zinc tungsten nitride (Zn<sub>3</sub>WN<sub>4</sub>) in Pmn2<sub>1</sub>, orthorhombic, N vacancy (VN) | ML-HSE06 (remark: further charges may be stable) | transition level ε(1+/0) measured from the VBM 2.49 eV
Li<sub>3</sub>NpPb<sub>2</sub>ClO<sub>10</sub> in P-3, trigonal, Tl at the Pb position (TlPb) | ML-HSE06 (remark: further charges may be stable) | transition level ε(0/1−) measured from the VBM 1.14 eV
Cd<sub>x</sub>Mg<sub>1−x</sub>Te (x = 0.625)/In<sub>0.1875</sub>Al<sub>0.8125</sub>As<sub>0.375</sub>Sb<sub>0.625</sub> heterojunction, pseudomorphic on CdTe(110) | ML-HSE06+SOC (remark: this method failed a lab check) | valence-band edge of Cd<sub>0.625</sub>Mg<sub>0.375</sub>Te above that of In<sub>0.1875</sub>Al<sub>0.8125</sub>As<sub>0.375</sub>Sb<sub>0.625</sub> -0.78 eV
P26H26Nb2O4 in P1 | ML-r2SCAN+rVV10 | m<sub>h</sub> 10.7 mₑ
Ba<sub>3</sub>BiO<sub>3</sub>Cl<sub>3</sub> in Pnma, orthorhombic, (101) facet | ML-r²SCAN | E<sub>vac</sub> − E<sub>VBM</sub> 5.28 eV
Ge/Si<sub>1−x</sub>Ge<sub>x</sub> (x = 0.875) heterojunction, pseudomorphic on Si<sub>0.46875</sub>Ge<sub>0.53125</sub>(001) | ML-HSE06+SOC (remark: this method failed a lab check) | conduction-band edge of Si<sub>0.125</sub>Ge<sub>0.875</sub> above that of Ge -0.02 eV
scandium manganese silicide (ScMn<sub>6</sub>Si<sub>6</sub>) in P6/mmm, hexagonal | ML-r²SCAN | intrinsic resistivity at 300 K 58 μΩ·cm
zinc yttrium titanium nitride (Zn<sub>2</sub>YTi<sub>2</sub>N<sub>5</sub>) in Cm, monoclinic | ML-r²SCAN | estimated band gap E<sub>g</sub> 1.21 eV
BaRaSiAg<sub>4</sub>PtS<sub>8</sub> in I222, orthorhombic | ML-r²SCAN | effective mass of electrons 0.68 mₑ
crystalline HfCuN<sub>2</sub> deposited on amorphous Al<sub>2</sub>O<sub>3</sub>, with 7 interfacial O atoms per nm² | ML-r²SCAN (remark: a learned potential made the glass) | rigid work of separation 2.85 J/m^2
Pr3TaO4Cl6 in P63/m | ML-HSE06 (remark: 4f levels left out) | estimated band gap E<sub>g</sub> 5.10 eV
amorphous Si87N13 at 2.543 g/cm³ | ML-r2SCAN+rVV10 (remark: a learned potential made the glass) | Young's modulus 135 GPa